# Predictions of a model fitted to DFT for real and hypothetical materials

crystal, method, remark, result
monolayer PtS2 on Td-MoTe2, ML-r²SCAN+rVV10 with HSE06 band edges, this method failed a lab check, electron barrier 0.71 eV
tetragonal HgCdTe2(100) [zincblende (110)] with a rhombohedral Ti2O3(01-12) overlayer, ML-r²SCAN+rVV10, this method failed a lab check, work of separation 0.74 J/m²